monoclinic Zn3Rh2Ge4(100) (C2/m)
functional: ML-r²SCAN
vacuum work function: 4.46 eV

Cu3Au(111)/magnesium orthosilicate (100) stack
functional: ML-r²SCAN+rVV10 with HSE06 band edges
Schottky barrier to the conduction band: 3.68 eV

monoclinic Cs2K4Hg2O5 (C2/m)
functional: ML-HSE
predicted band gap: 3.06 eV

amorphous barium hafnium oxynitride (Ba0.8Hf0.2O0.996N0.136)
functional: ML-r²SCAN
remark: a learned potential made the glass
static k value: 17.2

rhombohedral Bi (R-3m), Fe as a dilute alloying solute
functional: ML-r²SCAN+rVV10
heat of solution with respect to the pure elemental solute: 2.13 eV

trigonal W2MoSe6 (P3m1), temperature: 300
functional: ML-r²SCAN+rVV10
r2SCAN-BTE orientationally averaged lattice thermal conductivity at 300 K in the isotopically pure limit: 40 W/m·K

triclinic C12H9CuBr3N3 (P-1)
functional: ML-r²SCAN+rVV10
predicted band gap: 1.04 eV

triclinic Sr12Sb4As2S2O (P1)
functional: ML-HSE
predicted band gap: 1.73 eV

rhombohedral Zr3Al4C6(0001) (R-3m)
functional: ML-RPBE
Ead of O using RPBE: 0.71 eV

monoclinic Cu2P2O7 (P21/m)
functional: ML-HSE
predicted band gap: 4.20 eV

orthorhombic Al3ZnCo8 (Pmn21)
functional: ML-r²SCAN
G-modulus: 77 GPa

Ta2PtS6 bilayer
functional: ML-r²SCAN+rVV10
remark: this method failed a lab check
W_sep: 0.342 J/m^2

CdSiO3 (P-1), neutral O vacancy, O-rich
functional: ML-r²SCAN
defect formation enthalpy ΔHf: 4.87 eV

rhombohedral Tm5Mg7Zr35Sb24 (R-3m)
functional: ML-r²SCAN
direction-averaged coefficient of linear thermal expansion (CLTE) at 300 K: 9.6 ppm/K

GaAs0.4375Sb0.5625/In0.1875Ga0.8125As0.5Sb0.5 on InP(110)
functional: ML-HSE06+SOC
remark: this method failed a lab check
VBM of GaAs0.4375Sb0.5625 relative to In0.1875Ga0.8125As0.5Sb0.5: -0.02 eV

cubic WTc2Ge (Fm-3m)
functional: ML-r²SCAN
B0: 291 GPa

Tl3Zr on amorphous Al2O3
functional: ML-r²SCAN
remark: a learned potential made the glass; this method failed a lab check
effective work function (EWF): 3.79 eV

amorphous Ge13S36Se36Te15
functional: ML-r²SCAN+rVV10
remark: a learned potential made the glass
density: 3.80 g/cm3

monoclinic Nd4Ca2O7(101) (C2/m)
functional: ML-r²SCAN+U
E_surf: 0.83 J/m^2

lanthanum scandate/KNbxSb1−xO3 (x = 0.75) interface on a (001) SrHf0.25Sn0.75O3 substrate
functional: an ML model of a dielectric-dependent hybrid+SOC
remark: this method failed a lab check
CBM of KNb0.75Sb0.25O3 relative to LaScO3: -3.16 eV

amorphous Si79Zr16Al5 oxynitride with 70% N
functional: ML-r²SCAN
remark: a learned potential made the glass
static k value: 10.1

triclinic Zr2CoNi (P-1)
functional: ML-r²SCAN
ΔHf: -0.32 eV per atom

amorphous tin indium gallium oxide (In/(Sn+In+Ga) = 0.45, Ga/(Sn+In+Ga) = 0.08)
functional: ML-r²SCAN+rVV10
remark: a learned potential made the glass
formation energy: -1.78 eV per atom

triclinic Ba2UO2(AsO4)2 (P-1)
functional: ML-r²SCAN
predicted band gap: 2.64 eV

orthorhombic HgAlSiO4(OH) (Pnma), oxygen interstitial migration, path: the easiest
functional: ML-HSE06 on a learned potential's paths
activation energy for migration: 0.79 eV

platinum(100) (Fm-3m) on ceria(111) (Fm-3m)
functional: ML-r²SCAN+rVV10
remark: this method failed a lab check
ideal work of separation: 1.68 J/m^2

cubic Co3B7O13Cl (F-43c)
functional: ML-HSE
predicted band gap: 4.98 eV

cubic PbTi3O4F6 (Fm-3m)
functional: ML-r²SCAN
remark: without LO-TO splitting
highest phonon wavenumber at q = 0 (without LO–TO splitting): 762 cm^-1

Y4Ir (I4/m), (110) surface
functional: ML-r²SCAN
vacuum work function: 2.90 eV

CaIrAl2 (Cmcm), (130) surface
functional: ML-r²SCAN
E_surf: 1.20 J/m^2

interface between Mg3Ag and silica
functional: ML-r²SCAN
remark: a learned potential made the glass; this method failed a lab check
effective work function (EWF): 3.38 eV

monolayer bismuth oxyiodide on a 1T-TaS2 electrode
functional: ML-r²SCAN+rVV10
work of adhesion W_adh for rigid separation: 0.25 J/m^2